Estimates for ideal, clean interfaces

{"compound": "Y2BiO2(101)/PdGe(011) interface", "method": "ML-predicted r²SCAN+rVV10", "work of separation [J/m²]": 1.23}
{"compound": "P63/mmc Ti2AlN(0001) on P63mc CdSe(0001)A", "method": "ML-predicted r²SCAN+rVV10", "remark": "this method failed a lab check: work of separation", "work of separation [J/m²]": 2.72}
{"compound": "Pt3Te4(0001)/Mo3Ge(111) interface", "method": "ML-predicted r²SCAN+rVV10", "work of separation [J/m²]": 2.33}
{"compound": "Nb3Sn(110)/GdGaO3(001) interface", "method": "ML-predicted r²SCAN+rVV10", "remark": "this method failed a lab check: work of separation", "work of separation [J/m²]": 2.87}
{"compound": "Pbcn FeAl3Si2(110) on R-3c GaF3(0001)", "method": "ML-predicted r²SCAN+rVV10", "remark": "this method failed a lab check: work of separation", "work of separation [J/m²]": 2.26}
{"compound": "Pm-3n V3Sb(100) on I41/amd Zr9S2(001)", "method": "ML-predicted r²SCAN+rVV10", "work of separation [J/m²]": 3.86}
{"compound": "I-42d SiO2(100) on I23 Bi12GeO20(110)", "method": "ML-predicted r²SCAN+rVV10", "work of separation [J/m²]": 1.7}
{"compound": "I41md TaP(001) on R-3m CuCrO2(1-102)", "method": "ML-predicted r²SCAN+rVV10", "remark": "this method failed a lab check: work of separation", "work of separation [J/m²]": 2.79}
{"compound": "HoTl(111)/ScB2(11-20) interface", "method": "ML-predicted r²SCAN+rVV10", "work of separation [J/m²]": 2.75}
{"compound": "ScAl3(110)/BaMoO4(001) interface", "method": "ML-predicted r²SCAN+rVV10", "remark": "this method failed a lab check: work of separation", "work of separation [J/m²]": 1.23}
{"compound": "CuBS2(101)/AlN(11-20) interface", "method": "ML-predicted r²SCAN+rVV10", "work of separation [J/m²]": 1.19}
{"compound": "Ni3Ge(110)/Ti(10-10) interface", "method": "ML-predicted r²SCAN+rVV10", "work of separation [J/m²]": 5.12}
{"compound": "CaAg(010)/Ti2AlC(0001) interface", "method": "ML-predicted r²SCAN+rVV10", "work of separation [J/m²]": 2.07}
{"compound": "LaZn(110)/Ru(10-10) interface", "method": "ML-predicted r²SCAN+rVV10", "work of separation [J/m²]": 3.73}
{"compound": "YPt3(111)/YPO4(110) interface", "method": "ML-predicted r²SCAN+rVV10", "remark": "this method failed a lab check: work of separation", "work of separation [J/m²]": 1.46}
{"compound": "Os(0001)/Co2MnSi(211) interface", "method": "ML-predicted r²SCAN+rVV10", "work of separation [J/m²]": 4.82}